Predictions of a model fitted to DFT for real and hypothetical materials (not calculations)

Ba2PN3 in No. 164 by ML-r²SCAN, quasi-harmonic to first order -> r2SCAN-calculated average linear thermal expansivity at T = 300 K 14.1 10⁻⁶/K
Al3CuP2Se2 in No. 115 by ML-DFT (r2SCAN) -> direction-averaged coefficient of linear thermal expansion (CLTE) at 300 K 5.9 10⁻⁶/K
NiGeRu2O6 in No. 62 by ML-DFT (r2SCAN) -> direction-averaged coefficient of linear thermal expansion (CLTE) at 300 K 5.7 10⁻⁶/K
SbOCH in No. 12 by ML-r²SCAN+rVV10, quasi-harmonic to first order -> r2SCAN-calculated average linear thermal expansivity at T = 300 K 15.9 10⁻⁶/K
ZrTiN2 in No. 123 by ML-r²SCAN, quasi-harmonic to first order -> r2SCAN-calculated average linear thermal expansivity at T = 300 K 8.0 10⁻⁶/K
Co20V2Ti3Sc5 in No. 166 by ML-r²SCAN, quasi-harmonic to first order -> r2SCAN-calculated average linear thermal expansivity at T = 300 K 9.8 10⁻⁶/K
Cd2NaCsP2 in No. 194 by ML-r²SCAN, quasi-harmonic to first order -> r2SCAN-calculated average linear thermal expansivity at T = 300 K 19.7 10⁻⁶/K
Y6Sr2BaO12 in No. 174 by ML-r²SCAN, quasi-harmonic to first order -> r2SCAN-calculated average linear thermal expansivity at T = 300 K 10.1 10⁻⁶/K
Sn9ZnAl6Sc4Ba3 in No. 229 by ML-r²SCAN, quasi-harmonic to first order -> r2SCAN-calculated average linear thermal expansivity at T = 300 K 16.1 10⁻⁶/K
In2Pd4ZrHf in No. 187 by ML-r²SCAN+rVV10, quasi-harmonic to first order -> r2SCAN-calculated average linear thermal expansivity at T = 300 K 10.2 10⁻⁶/K
Fe2CaGe2 in No. 139 by ML-DFT (r2SCAN) -> direction-averaged coefficient of linear thermal expansion (CLTE) at 300 K 13.0 10⁻⁶/K
HfAlYCaO6 in No. 2 by ML-DFT (r2SCAN) -> direction-averaged coefficient of linear thermal expansion (CLTE) at 300 K 7.9 10⁻⁶/K
K4TeSe in No. 123 by ML-r²SCAN+rVV10, quasi-harmonic to first order -> r2SCAN-calculated average linear thermal expansivity at T = 300 K 24.7 10⁻⁶/K
CoBO3 in No. 167 by ML-r²SCAN, quasi-harmonic to first order -> r2SCAN-calculated average linear thermal expansivity at T = 300 K 5.0 10⁻⁶/K
CoSrGe in No. 129 by ML-DFT (r2SCAN) -> direction-averaged coefficient of linear thermal expansion (CLTE) at 300 K 15.2 10⁻⁶/K
ZrNa2Rb in No. 225 by ML-r²SCAN+rVV10, quasi-harmonic to first order -> r2SCAN-calculated average linear thermal expansivity at T = 300 K 32.9 10⁻⁶/K